Values estimated by a neural network for real and hypothetical materials.

- HfRb2As2S2O4 (P-3), 300 K: ML-r²SCAN+rVV10 isotopically pure lattice thermal conductivity 1.47 W/(m K)
- ordered TiRu2Sn0.5Ge0.5 (I41/amd), temperature: 300: ML-r2SCAN mean lattice thermal conductivity with one isotope of each element at 300 K by the Boltzmann equation in r2SCAN 21.8 W/(m K)
- Al3LiFr2Ge2P4 (P-1), 300 K: ML-r²SCAN+rVV10 isotopically pure lattice thermal conductivity 2.23 W/(m K)
- InSr3NaO6 (R-3c), 300 K: ML-r2SCAN isotopically pure lattice thermal conductivity 4.0 W/(m K)
- MgSrP2O7 (P21/c), 300 K: ML-r2SCAN isotopically pure lattice thermal conductivity 2.25 W/(m K)
- HfP2Se7 (P1), 300 K: ML-r2SCAN isotopically pure lattice thermal conductivity 1.10 W/(m K)
- ThMgO3 (P21/m), temperature: 300: ML-r2SCAN mean lattice thermal conductivity with one isotope of each element at 300 K by the Boltzmann equation in r2SCAN 6.7 W/(m K)
- SnCs5P3 (Pmc21): ML-r²SCAN+rVV10 mean lattice thermal conductivity with one isotope of each element at 300 K by the Boltzmann equation in r2SCAN 0.36 W/(m K)